Machine-learning estimates, not calculations

Within surrogate r²SCAN+rVV10, tetragonal YB4(110)/tetragonal NbP(101) is found to have a separation work of 2.8 J m-2.
Within surrogate r²SCAN+rVV10, P63/mmc VP(10-10) on I-42d CdSnAs2(100) (remark: this method failed a lab check: work of separation) is found to have a separation work of 1.2 J m-2.
Within surrogate r²SCAN+rVV10, cubic Ta(100)/cubic Co2MnSi(110) is found to have a separation work of 4.2 J m-2.
trigonal Ge2As2Te5(0001)/hexagonal Na3Sb(0001) was studied in surrogate r²SCAN+rVV10, where its separation work equals 0.5 J m-2.
cubic Cu(110)/orthorhombic ThSe2(100) was studied in surrogate r²SCAN+rVV10 (remark: this method failed a lab check: work of separation), where its separation work equals 1 J m-2.
Within surrogate r²SCAN+rVV10, cubic Ag(100)/tetragonal Tb2O2Te(103) (remark: this method failed a lab check: work of separation) is found to have a separation work of 1 J m-2.
Within surrogate r²SCAN+rVV10, hexagonal Sm(0001)/tetragonal CdZnTe2(112) [zincblende (110)] (remark: this method failed a lab check: work of separation) is found to have a separation work of 1.7 J m-2.
Within surrogate r²SCAN+rVV10, TaN(11-20) (P-6m2)/orthorhombic Cu3Al(001) is found to have a separation work of 3.3 J m-2.